ML estimates for materials that may not exist (not calculations).

We ran ML-DFT-HSE06 on N_O in trigonal AlO3Si in #162 (remark: further charges may be stable) and found that its acceptor ionization energy (0/-) is 2.2 eV.

We ran ML-DFT-r2SCAN on monoclinic Ag2Al2STe3 in #5 and found that its static k value is 9.